Machine-learning estimates for known or invented materials.

Fd-3m LaRh2(100) on Pca21 ZrO2(210) was studied in ML-r2SCAN+rVV10 (remark: this method failed a lab check), where its work of separation per unit area equals 2.0 J m-2.
Within ML-r2SCAN+rVV10, P-4m2 HgCdTe2(001) [zincblende (100)] on Fm-3m Pd(100) (remark: this method failed a lab check) is found to have a work of separation per unit area of 2.1 J m-2.
the LiI(100)/SrN₂O₆(111) interface was studied in ML-r2SCAN+rVV10 (remark: this method failed a lab check), where its work of separation per unit area equals 0.2 J m-2.
Within ML-r2SCAN+rVV10, the Y₂O₃(110)/YNiBi(110) interface (remark: this method failed a lab check) is found to have a work of separation per unit area of 1.2 J m-2.
the ZnGa₂Te₄(100)/Ta₅N₆(101̄0) interface was studied in ML-r2SCAN+rVV10 (remark: this method failed a lab check), where its work of separation per unit area equals 1.7 J m-2.
Within ML-r2SCAN+rVV10, the La₂Zr₂O₇(110)/SrBi₂Ta₂O₉(100) interface (remark: this method failed a lab check) is found to have a work of separation per unit area of 1.1 J m-2.
Immm Na2PtO2(001) on Pnma LaLuO3(100) was studied in ML-r2SCAN+rVV10 (remark: this method failed a lab check), where its work of separation per unit area equals 1.0 J m-2.
Within ML-r2SCAN+rVV10, the Cr₃C₂(001)/TiSi₂(111) (Fddd) interface (remark: this method failed a lab check) is found to have a work of separation per unit area of 3.7 J m-2.
the InSb(110)/MgO₂H₂(0001) interface was studied in ML-r2SCAN+rVV10 (remark: this method failed a lab check), where its work of separation per unit area equals 0.2 J m-2.
Within ML-r2SCAN+rVV10, the K(100)/LiF(100) interface (remark: this method failed a lab check) is found to have a work of separation per unit area of 0.1 J m-2.
Within ML-r2SCAN+rVV10, the LaYO₃(110)/SiGe(110) interface (remark: this method failed a lab check) is found to have a work of separation per unit area of 1.8 J m-2.
Within ML-r2SCAN+rVV10, the PtP₂(100)/SrHfO₃(010) interface (remark: this method failed a lab check) is found to have a work of separation per unit area of 1.4 J m-2.
the TiNb₃O₆(101̄1)/Y₂O₃(110) interface was studied in ML-r2SCAN+rVV10 (remark: this method failed a lab check), where its work of separation per unit area equals 1.7 J m-2.
the Li₂CN₂(101)/Cd(0001) interface was studied in ML-r2SCAN+rVV10 (remark: this method failed a lab check), where its work of separation per unit area equals 0.5 J m-2.
Within ML-r2SCAN+rVV10, P63/mmc AuSn(0001) on P3221 SiO2(10-11), fit 2 (remark: this method failed a lab check) is found to have a work of separation per unit area of 1.6 J m-2.
Within ML-r2SCAN+rVV10, the WC(101̄0)/SiB₃(010) interface (remark: this method failed a lab check) is found to have a work of separation per unit area of 3.5 J m-2.